Q: What does ML-r2SCAN with HSE06 band edges give for NiGe on a diamond(110) substrate (remark: this method failed a lab check)?
A: The ΦBn is 4.31 eV.

Task: estimate the ML-r2SCAN with HSE06 band edges result for PtBi2 on a GaAs(001) substrate (remark: this method failed a lab check).
Answer: ΦBn 0.79 eV

Task: estimate the ML-r2SCAN with HSE06 band edges result for ScCo on an InGaP2(001) substrate (remark: this method failed a lab check).
Answer: ΦBn 0.54 eV

Task: estimate the ML-r2SCAN with HSE06 band edges result for LaRu2 on an InAlAs2(001) substrate (remark: this method failed a lab check).
Answer: ΦBn 0.17 eV

Task: estimate the ML-r2SCAN with HSE06 band edges result for Ta on a c-BN(001) substrate (remark: this method failed a lab check).
Answer: ΦBn 3.00 eV

Task: estimate the ML-r2SCAN with HSE06 band edges result for Ta2Se on AlGaAs2(001) (remark: this method failed a lab check).
Answer: ΦBn 0.97 eV

Q: What does ML-r2SCAN with HSE06 band edges give for TaPt3 on AlP(001) (remark: this method failed a lab check)?
A: The ΦBn is 0.78 eV.

Task: estimate the ML-r2SCAN with HSE06 band edges result for Tl on an AlGaN2(000-1) substrate (remark: this method failed a lab check).
Answer: ΦBn 3.11 eV

Q: What does ML-r2SCAN with HSE06 band edges give for Sc3Si5 on a 6H-SiC(0001) substrate (remark: this method failed a lab check)?
A: The ΦBn is 0.92 eV.

Task: estimate the ML-r2SCAN with HSE06 band edges result for La2Ni3 on an AlGaN2(000-1) substrate (remark: this method failed a lab check).
Answer: ΦBn 2.09 eV

Q: What does ML-r2SCAN with HSE06 band edges give for YC2 on a Ge(001) substrate (remark: this method failed a lab check)?
A: The ΦBn is 0.39 eV.

Task: estimate the ML-r2SCAN with HSE06 band edges result for LuB2 on Ge(110) (remark: this method failed a lab check).
Answer: ΦBn 0.50 eV